Estimates for ideal, clean interfaces

estimated r²SCAN+rVV10 run on F-43m copper(I) chloride (110) on Pnma NdRhO3 (100) finished: work per unit area to separate the interface into two free surfaces = 1.2 J/m^2
estimated r²SCAN+rVV10 run on Fm-3m PaAs (100) on Fm-3m holmium arsenide (100) finished: work per unit area to separate the interface into two free surfaces = 2 J/m^2
estimated r²SCAN+rVV10 run on P6_3/mmc rhenium (0001) on P-62m Pd2Ge (11-21) finished: work per unit area to separate the interface into two free surfaces = 3.9 J/m^2
estimated r²SCAN+rVV10 run on P4/mmm titanium aluminide (101) on P4mm barium titanate (110) (remark: this method failed a lab check: work of separation) finished: work per unit area to separate the interface into two free surfaces = 2.1 J/m^2
estimated r²SCAN+rVV10 run on R-3m SrSn2As2 (0001) on Fm-3m silver (110) finished: work per unit area to separate the interface into two free surfaces = 1 J/m^2
estimated r²SCAN+rVV10 run on C2/m CoGe(100) on P63/mmc Co(10-10) finished: work per unit area to separate the interface into two free surfaces = 3.3 J/m^2
estimated r²SCAN+rVV10 run on Fm-3m copper (110) on Fd-3m silicon (110) (remark: this method failed a lab check: work of separation) finished: work per unit area to separate the interface into two free surfaces = 2.9 J/m^2
estimated r²SCAN+rVV10 run on P6_3/mmc carbon (0001) on I-42d copper gallium sulfide (110) (remark: this method failed a lab check: work of separation) finished: work per unit area to separate the interface into two free surfaces = 0.3 J/m^2
estimated r²SCAN+rVV10 run on I4_1/amd tin (100) on P2_1/c neodymium disulfide (100) (remark: this method failed a lab check: work of separation) finished: work per unit area to separate the interface into two free surfaces = 0.7 J/m^2
estimated r²SCAN+rVV10 run on strontium (001)–yttrium disilicate (111) (thortveitite type) interface (remark: this method failed a lab check: a work of adhesion's change between two substrates) finished: reversible work per unit area to separate the interface into two free surfaces = 0.9 J/m^2
estimated r²SCAN+rVV10 run on I-4 Ni3P(101) on R-3c TeO3(10-11) (remark: this method failed a lab check: work of separation) finished: work per unit area to separate the interface into two free surfaces = 3.2 J/m^2
estimated r²SCAN+rVV10 run on Pm-3m PdCu3 (100) on Cmcm hafnium disilicide (010) finished: work per unit area to separate the interface into two free surfaces = 4.4 J/m^2
estimated r²SCAN+rVV10 run on RuAl(110) on BeAl2O4(100) (olivine structure) (remark: this method failed a lab check: a work of adhesion's change between two substrates) finished: reversible work per unit area to separate the interface into two free surfaces = 1.5 J/m^2
estimated r²SCAN+rVV10 run on P6_3/mmc cobalt (0001) on Pnma SrCaSn (001) (remark: this method failed a lab check: work of separation) finished: work per unit area to separate the interface into two free surfaces = 2 J/m^2
estimated r²SCAN+rVV10 run on P4_2/n Zr3Ge (100) on F-43m zinc sulfide (110) (remark: this method failed a lab check: work of separation) finished: work per unit area to separate the interface into two free surfaces = 2.2 J/m^2
estimated r²SCAN+rVV10 run on Fm-3m tantalum carbide (100) on R-3m barium hexafluorogermanate (10-10) (remark: this method failed a lab check: work of separation) finished: work per unit area to separate the interface into two free surfaces = 0.7 J/m^2